ML-r2SCAN meta-GGA predicts that NaTlSrF6 [#163] has a mean electron mass of 0.90 m_e. ML-r2SCAN meta-GGA predicts that a-BHfOx (B:Hf = 87:13) (remark: a learned potential made the glass) has a static dielectric constant of 4.94. ML-r2SCAN meta-GGA predicts that W–Pd–Co amorphous alloy (50 at.% W, 35 at.% Pd and 15 at.% Co) (remark: a learned potential made the glass; the modulus is about 15% above a fully relaxed glass's) has a Young's modulus of 154 GPa. ML-HSE06 hybrid DFT predicts that Cs14CdAg7I2Cl35 [#1] has an energy of formation of -1.29 eV/atom. ML-r²SCAN with HSE06 band edges gives the AlN(10-10)/CoGa3 interface (remark: this method failed a lab check) an electron barrier of 2.67 eV. ML-HSE06+SOC predicts that InP/In0.3125Al0.6875As0.75P0.25 on InP(001) (remark: this method failed a lab check) has an electron barrier from the first layer into the second of 0.48 eV. ML-r2SCAN meta-GGA predicts that (Sc,W)O_x-inserted amorphous SiO2/HfO2 (inserted cations: 75% Sc, 25% W) (remark: a learned potential made the glass; this method failed a lab check; the HfO2 is largely crystalline) has a threshold shift of -0.123 V. ML-r2SCAN meta-GGA gives the (001) surface of K3MoN3 [C2/m] a surface energy of 0.39 J/m2. ML-r2SCAN meta-GGA predicts that CaGaB2Au2O7 [P21] has an estimated band gap of 0.00 eV. ML-HSE06 hybrid DFT gives a-Ti0.48Ta0.47Si0.05Ox (remark: a learned potential made the glass) an estimated gap with tail states of 4.15 eV. ML-r2SCAN meta-GGA gives CrSi6Ge2Bi7O28 [#119] an electronic permittivity of 4.30. ML-r2SCAN meta-GGA predicts that BaPt2Ge2 [Cmcm] has a bulk modulus of 68 GPa. ML-r2SCAN meta-GGA gives a neutral V_{Al} center in La6AuAl2 [#189] (Al-rich) a defect formation energy of 1.59 eV. an ML model of the study of adsorption in HSE06+D4 (starting from r²SCAN's structures) predicts that the LiFeMo4S10 (120) surface [#6] has an adsorption energy of H by HSE06+D4 of -0.90 eV. ML-HSE06+SOC gives the InAlAs (In fraction 0.6875)–Hg0.1875Cd0.125Mg0.6875Se heterointerface grown on InP(110) (remark: this method failed a lab check) a hole barrier from the first layer into the second of 1.13 eV. ML-r²SCAN+rVV10 gives a-Si-La-B-O-N (cation ratio Si:La:B = 67:20:13, N/(N+O) = 0.17) (remark: a learned potential made the glass) a density of 3.36 g/cm³. ML-HSE06 hybrid DFT predicts that C14H7N4O12Rb [#2] has an estimated band gap of 3.07 eV. ML-r2SCAN meta-GGA gives Zr2PdIrSb2 [Pm] an estimated band gap of 0.00 eV. ML-HSE06+SOC predicts that the AlGaSb (Al fraction 0.5625)–MgSeTe (Te fraction 0.75) heterointerface grown on AlAs0.5Sb0.5(001) (remark: this method failed a lab check) has a hole barrier from the first layer into the second of 1.42 eV. ML-r²SCAN+rVV10 gives cubic TiN(100)/hexagonal PdTe(10-10) (remark: this method failed a lab check) a work of separation of 1.00 J/m². ML-r²SCAN+rVV10 predicts that hexagonal Sm(0001)/HfO2(011) [Pbca] (remark: this method failed a lab check) has a work of separation of 2.06 J/m². ML-r²SCAN+rVV10 gives CsK2Sn2Br7 [#44] a mean electron mass of 0.30 m_e. ML-r²SCAN+rVV10 with HSE06 band edges predicts that the perovskite CaSnO3(001)/antifluorite Na2O(110) heterojunction, lattice match 2 has a valence offset (film less substrate) of -0.95 eV. ML-r2SCAN meta-GGA predicts that an isolated Ag solute atom in iridium [#225] has a heat of solution from its element of 1.61 eV. ML-optB86b-vdW gives Rb2Na3Nb3Ag8O16F10 [P-62m] an energy of formation of -1.69 eV/atom. ML-HSE06 hybrid DFT predicts that a Mg_{Ho} center in HoCuS2 [#62] (remark: further charges may be stable; 4f levels left out) has a transition level above valence band (0/-1) of 0.08 eV. ML-r²SCAN+rVV10 gives single-layer SnO supported on NbC(100) a unrelaxed work of separation of 0.66 J/m². ML-HSE06 hybrid DFT gives the Ra2AlSbO6 (331) surface [#225] (from the bulk band edges) an ionization energy of 5.98 eV. ML-r²SCAN with HSE06's shift gives amorphous Mo54Hf38Ti8 oxide (remark: a learned potential made the glass; this method failed a lab check) an estimated Tauc gap of 4.04 eV. ML-r²SCAN+U+rVV10 gives the Cu3Al2W2O12 (100) surface [#201] an ionization energy of 6.59 eV. ML-r²SCAN with HSE06 band edges gives a P_{S} center in Mo9W9Se35S [#164] (remark: further charges may be stable) a transition level above valence band (+1/0) of 0.01 eV. ML-r2SCAN meta-GGA gives the La3Rh4Hg (0001) surface [#166] a surface energy of 1.03 J/m2.